Estimated by a model fitted to DFT

{"compound": "P6/mmm YCo5(0001) on P63/mmc BN(0001)", "method": "surrogate r2SCAN+rVV10", "remark": "this method failed a lab check: work of separation", "interfacial work of separation [J/m2]": 1}
{"compound": "Pna21 BiInO3(010) on Cmc21 BaMgF4(010)", "method": "surrogate r2SCAN+rVV10", "interfacial work of separation [J/m2]": 0.7}
{"compound": "IrGe (011) (Pnma)/ZnSnF6 (01-12) (R-3) stack", "method": "surrogate r2SCAN+rVV10", "remark": "this method failed a lab check: work of separation", "interfacial work of separation [J/m2]": 0.5}
{"compound": "Pnma ZrGe(010) on Fm-3m TbN(100)", "method": "surrogate r2SCAN+rVV10", "remark": "this method failed a lab check: work of separation", "interfacial work of separation [J/m2]": 1.9}